Formula, Symmetry, Theory, Predicted band gap [eV]
AsAu₄NO₅F₁₈, "I2₁3, cubic", ML-HSE06 hybrid DFT, 3.66
Ta₄CSe₅, "C2/m, monoclinic", ML-HSE06 hybrid DFT, 0.00
Zn₈Pt₂Sn intermetallic, "C2/m, monoclinic", ML-HSE06 hybrid DFT, 0.00
La₃CuPo₅, "P2₁/c, monoclinic", ML-HSE06 hybrid DFT, 0.92
cesium rubidium aluminum bromide CsRbAl₂Br₈, "R3̄, rhombohedral", ML-HSE06 hybrid DFT, 5.69
(PH₄)₂ThW₆(S₂)₆S₂Cl₁₄, "R3̄, rhombohedral", ML-HSE06+D3, 2.89
K6H2Cl3F, P-4, ML-HSE06 hybrid DFT, 5.25
NaBC, "P6₃/mmc, hexagonal", ML-HSE06+D3, 1.50